Calculated results with some random noise added

approximate HSE06 run on orthorhombic HfO2 in Pca2_1, #29, N–Ta defect pair (NO–TaHf) (remark: some electrons of N_O–Ta_Hf(-3) may be the host's own) finished: E_b (positive if bound) for N_O^{-} + Ta_Hf^{2-} → (N_O-Ta_Hf)^{3-} = 0.27 eV
approximate HSE06 run on 4H-SiC in P63mc, C on Si's site next to Ge on Si's site finished: E_b (positive if bound) for Fermi level at the valence band maximum = 0.29 eV